ML estimates

Task: estimate the ML-HSE06 with spin–orbit coupling result for GaP1−xSbx (x = 0.6875)/InxAl1−xAs (x = 0.375), pseudomorphic on InAs(110) (remark: this method failed a lab check).
Answer: VBO (GaP0.3125Sb0.6875 relative to In0.375Al0.625As) 0.64 eV

Task: estimate the ML-HSE06 with spin–orbit coupling result for In0.25Ga0.75As0.5625Sb0.4375/In0.1875Al0.25Ga0.5625As0.25P0.75 on GaAs(001) (remark: this method failed a lab check).
Answer: VBO (In0.25Ga0.75As0.5625Sb0.4375 relative to In0.1875Al0.25Ga0.5625As0.25P0.75) 1.12 eV

Q: What does ML-HSE06 with spin–orbit coupling give for InxGa1−xAs (x = 0.3125)/Si1−xGex (x = 0.625), pseudomorphic on Ge(001) (remark: this method failed a lab check)?
A: The VBO (In0.3125Ga0.6875As relative to Si0.375Ge0.625) is -0.17 eV.

Task: estimate the ML-HSE06 with spin–orbit coupling result for InxGa1−xAs (x = 0.6875)/In0.5625Al0.1875Ga0.25As, pseudomorphic on In0.25Al0.75As(001) (remark: this method failed a lab check).
Answer: VBO (In0.6875Ga0.3125As relative to In0.5625Al0.1875Ga0.25As) 0.15 eV

Q: What does ML-HSE06 with spin–orbit coupling give for AlSb/Al0.25Ga0.75As0.25Sb0.75, pseudomorphic on In0.8125Ga0.1875Sb(001) (remark: this method failed a lab check)?
A: The VBO (AlSb relative to Al0.25Ga0.75As0.25Sb0.75) is -0.37 eV.

Task: estimate the ML-HSE06 with spin–orbit coupling result for Al0.6875Ga0.3125P0.625Sb0.375/GaAs0.5Sb0.5 on In0.125Ga0.875P(001) (remark: this method failed a lab check).
Answer: VBO (Al0.6875Ga0.3125P0.625Sb0.375 relative to GaAs0.5Sb0.5) -0.60 eV

Q: What does ML-HSE06 with spin–orbit coupling give for In0.3125Al0.6875As0.9375P0.0625/InAs, pseudomorphic on Al0.5Ga0.5Sb(001) (remark: this method failed a lab check)?
A: The VBO (In0.3125Al0.6875As0.9375P0.0625 relative to InAs) is -0.09 eV.

Q: What does ML-HSE06 with spin–orbit coupling give for AlxGa1−xP (x = 0.375)/Al0.1875Ga0.8125As0.125P0.875, pseudomorphic on Ge(110) (remark: this method failed a lab check)?
A: The VBO (Al0.375Ga0.625P relative to Al0.1875Ga0.8125As0.125P0.875) is -0.17 eV.

Q: What does ML-HSE06 with spin–orbit coupling give for Ge/In0.375Al0.625As0.875P0.125, pseudomorphic on In0.25Al0.75As0.25P0.75(001) (remark: this method failed a lab check)?
A: The VBO (Ge relative to In0.375Al0.625As0.875P0.125) is 0.85 eV.

Q: What does ML-HSE06 with spin–orbit coupling give for In0.125Al0.875Sb/GaSb on In0.5Ga0.5As(110) (remark: this method failed a lab check)?
A: The VBO (In0.125Al0.875Sb relative to GaSb) is -0.31 eV.

Q: What does ML-HSE06 with spin–orbit coupling give for Ge/In0.8125Al0.0625Ga0.125As, pseudomorphic on In0.875Al0.125P(110) (remark: this method failed a lab check)?
A: The VBO (Ge relative to In0.8125Al0.0625Ga0.125As) is 0.47 eV.

Task: estimate the ML-HSE06 with spin–orbit coupling result for Ge1−xSnx (x = 0.125)/InxAl1−xP (x = 0.6875), pseudomorphic on GaAs(110) (remark: this method failed a lab check).
Answer: VBO (Ge0.875Sn0.125 relative to In0.6875Al0.3125P) 1.31 eV

Task: estimate the ML-HSE06 with spin–orbit coupling result for GaAs1−xSbx (x = 0.1875)/GaAs1−xPx (x = 0.6875), pseudomorphic on AlAs(110) (remark: this method failed a lab check).
Answer: VBO (GaAs0.8125Sb0.1875 relative to GaAs0.3125P0.6875) 0.49 eV

Task: estimate the ML-HSE06 with spin–orbit coupling result for ZnO/AlxGa1−xN (x = 0.25), pseudomorphic on GaN(0001) (remark: this method failed a lab check).
Answer: VBO (ZnO relative to Al0.25Ga0.75N) 0.27 eV

Task: estimate the ML-HSE06 with spin–orbit coupling result for AlAs0.5Sb0.5/In0.5625Al0.4375As on InP(001) (remark: this method failed a lab check).
Answer: VBO (AlAs0.5Sb0.5 relative to In0.5625Al0.4375As) 0.21 eV

Q: What does ML-HSE06 with spin–orbit coupling give for InAs/In0.3125Al0.5Ga0.1875Sb, pseudomorphic on InAs(001) (remark: this method failed a lab check)?
A: The VBO (InAs relative to In0.3125Al0.5Ga0.1875Sb) is -0.54 eV.

Q: What does ML-HSE06 with spin–orbit coupling give for AlxGa1−xP (x = 0.625)/HgxZn1−xSe (x = 0.3125), pseudomorphic on InP(001) (remark: this method failed a lab check)?
A: The VBO (Al0.625Ga0.375P relative to Hg0.3125Zn0.6875Se) is 0.17 eV.

Task: estimate the ML-HSE06 with spin–orbit coupling result for GaAs1−xPx (x = 0.0625)/In0.5Al0.3125Ga0.1875P, pseudomorphic on GaAs(001) (remark: this method failed a lab check).
Answer: VBO (GaAs0.9375P0.0625 relative to In0.5Al0.3125Ga0.1875P) 0.63 eV

Task: estimate the ML-HSE06 with spin–orbit coupling result for GaSb/In0.5625Ga0.4375As0.75Sb0.25 on GaSb(110) (remark: this method failed a lab check).
Answer: VBO (GaSb relative to In0.5625Ga0.4375As0.75Sb0.25) 0.33 eV

Q: What does ML-HSE06 with spin–orbit coupling give for ZnxCd1−xSe (x = 0.5625)/In0.0625Ga0.9375As0.4375P0.5625, pseudomorphic on InP(001) (remark: this method failed a lab check)?
A: The VBO (Zn0.5625Cd0.4375Se relative to In0.0625Ga0.9375As0.4375P0.5625) is -0.82 eV.

Q: What does ML-HSE06 with spin–orbit coupling give for Si0.71875Ge0.28125/In0.3125Al0.6875As0.8125P0.1875 on GaAs(110) (remark: this method failed a lab check)?
A: The VBO (Si0.71875Ge0.28125 relative to In0.3125Al0.6875As0.8125P0.1875) is 0.40 eV.

Q: What does ML-HSE06 with spin–orbit coupling give for Zn0.5Mg0.5S0.0625Se0.9375/CdxMg1−xS (x = 0.3125), pseudomorphic on InP(001) (remark: this method failed a lab check)?
A: The VBO (Zn0.5Mg0.5S0.0625Se0.9375 relative to Cd0.3125Mg0.6875S) is 0.68 eV.

Task: estimate the ML-HSE06 with spin–orbit coupling result for In0.5Ga0.5As/Si0.9375Ge0.0625 on Si0.25Ge0.75(001) (remark: this method failed a lab check).
Answer: VBO (In0.5Ga0.5As relative to Si0.9375Ge0.0625) 0.33 eV

Task: estimate the ML-HSE06 with spin–orbit coupling result for GaN/Mg0.0625Cd0.0625Zn0.875O, pseudomorphic on ZnO(10−10) (remark: this method failed a lab check).
Answer: VBO (GaN relative to Mg0.0625Cd0.0625Zn0.875O) 0.02 eV

Q: What does ML-HSE06 with spin–orbit coupling give for Si0.09375Ge0.8125Sn0.09375/Si0.21875Ge0.6875Sn0.09375 on GaP(001) (remark: this method failed a lab check)?
A: The VBO (Si0.09375Ge0.8125Sn0.09375 relative to Si0.21875Ge0.6875Sn0.09375) is 0.11 eV.

Q: What does ML-HSE06 with spin–orbit coupling give for ZnSe/Zn0.6875Cd0.3125S0.375Se0.625, pseudomorphic on Si0.25Ge0.75(001) (remark: this method failed a lab check)?
A: The VBO (ZnSe relative to Zn0.6875Cd0.3125S0.375Se0.625) is 0.14 eV.

Task: estimate the ML-HSE06 with spin–orbit coupling result for Al0.0625Ga0.9375As0.1875Sb0.8125/Cd0.375Mg0.625Se0.8125Te0.1875, pseudomorphic on InSb(001) (remark: this method failed a lab check).
Answer: VBO (Al0.0625Ga0.9375As0.1875Sb0.8125 relative to Cd0.375Mg0.625Se0.8125Te0.1875) 1.42 eV

Q: What does ML-HSE06 with spin–orbit coupling give for InAs1−xSbx (x = 0.0625)/In0.375Al0.625As0.5Sb0.5, pseudomorphic on In0.0625Al0.9375Sb(001) (remark: this method failed a lab check)?
A: The VBO (InAs0.9375Sb0.0625 relative to In0.375Al0.625As0.5Sb0.5) is -0.04 eV.

Task: estimate the ML-HSE06 with spin–orbit coupling result for Si0.375Ge0.59375Sn0.03125/Sn, pseudomorphic on Si0.75Ge0.25(001) (remark: this method failed a lab check).
Answer: VBO (Si0.375Ge0.59375Sn0.03125 relative to Sn) -0.40 eV

Q: What does ML-HSE06 with spin–orbit coupling give for Si1−xGex (x = 0.90625)/Si1−xGex (x = 0.875), pseudomorphic on Si0.59Ge0.41(001) (remark: this method failed a lab check)?
A: The VBO (Si0.09375Ge0.90625 relative to Si0.125Ge0.875) is 0.03 eV.

Q: What does ML-HSE06 with spin–orbit coupling give for Si1−xGex (x = 0.15625)/Si1−xGex (x = 0.1875), pseudomorphic on Si0.5Ge0.5(110) (remark: this method failed a lab check)?
A: The VBO (Si0.84375Ge0.15625 relative to Si0.8125Ge0.1875) is -0.01 eV.

Q: What does ML-HSE06 with spin–orbit coupling give for Al0.25Ga0.75As0.75P0.25/GaAs1−xPx (x = 0.4375), pseudomorphic on GaAs(001) (remark: this method failed a lab check)?
A: The VBO (Al0.25Ga0.75As0.75P0.25 relative to GaAs0.5625P0.4375) is -0.09 eV.